Output of a DFT surrogate for materials that may not exist

We ran ML-r²SCAN on rhombohedral Ti<sub>4</sub>TaNi<sub>5</sub>Sn<sub>5</sub> (R3m) and found that its abs((N_↑ − N_↓)/(N_↑ + N_↓)) at E<sub>F</sub> is 54.6 %.
We ran ML-r²SCAN on tetragonal SnZr<sub>2</sub>Cu<sub>2</sub> (P4/mbm) and found that its largest principal value of ω<sub>p</sub> is 2.39 eV.
We ran ML-r²SCAN on monoclinic Y<sub>5</sub>Si<sub>3</sub>Al (P2/m) and found that its elastic tensor component C<sub>13</sub> is 39 GPa.
We ran ML-r2SCAN+U+rVV10 shifted to the HSE06 gap on rhombohedral Mg<sub>3</sub>VCl<sub>8</sub> (R-3m) and found that its Abbe number V<sub>d</sub> is 53.1.